Estimates, from a fitted model

# ML-estimated Debye temperature [K]; ML-estimated melting temperature T_m [K]; ML-estimated formation enthalpy per atom [eV/atom]
As2Tl | 150 710 -0.02
S0.85Ir3.85Rh0.15As12 | 340 1571 -0.49
TiTePt | 230 1625 -0.80
Ga4Sr2Te3 | 220 1166 -0.94
TaSeTe | 170 1535 -0.66
BaCo2 | 170 1094 0.14
Rh0.03Ag0.97 | 230 1204 0.02
Li0.297Na0.003TaS2 | 250 1658 -1.28